Surrogate-model predictions

Calculations on a S atom occupying an O lattice site adjacent to a W atom occupying a Hf lattice site in polar orthorhombic HfO2 in Pca2_1 with estimated HSE06 hybrid DFT (remark: shallow levels aren't counted) yield a (6+/4+) charge transition level above the VBM of 1.05 eV.

Calculations on a W atom occupying a Ga lattice site adjacent to the Ga self-interstitial in GaN with ML-HSE06 hybrid DFT (remark: shallow levels aren't counted) yield a (4+/3+) charge transition level above the VBM of 0.65 eV.

With ML-estimated HSE06 hybrid DFT, we obtain for B on C's site next to Pd on Si's site in 3C-SiC in F-43m (remark: shallow levels aren't counted) a (0/-) charge transition level above the VBM of 1.18 eV.

Calculations on a La atom occupying an Al lattice site adjacent to a Na atom occupying an Al lattice site in theta-Al2O3 with ML-estimated HSE06 hybrid DFT (remark: shallow levels aren't counted) yield a (0/-) charge transition level above the VBM of 1.5 eV.